Machine-learning estimates, not calculations

Calculations on Rb2S3 (110) on cubic ZnS (111)B with ML-predicted r2SCAN+rVV10 yield a work of separation of 0.68 J/m².
With ML-predicted r2SCAN+rVV10, we obtain for Bi3Se4 (0001) on Ta2Ni (101) a work of separation of 3.24 J/m².
With ML-predicted r2SCAN+rVV10, we obtain for ZrS2 (0001) on MgSe2 (110) a work of separation of 0.25 J/m².
With ML-predicted r2SCAN+rVV10, we obtain for Pt (100) on CsICl2 (01-12) (remark: this method failed a lab check: work of separation) a work of separation of 0.67 J/m².
Calculations on LiGa (111) on Yb (111) with ML-predicted r2SCAN+rVV10 yield a work of separation of 1.25 J/m².
With ML-predicted r2SCAN+rVV10, we obtain for Ti3AlC (100) on LuS (100) a work of separation of 1.99 J/m².
Calculations on PrCd (111) on ZrC (100) with ML-predicted r2SCAN+rVV10 yield a work of separation of 1.77 J/m².
Calculations on YB2 (11-20) on CoAl (110) with ML-predicted r2SCAN+rVV10 yield a work of separation of 2.86 J/m².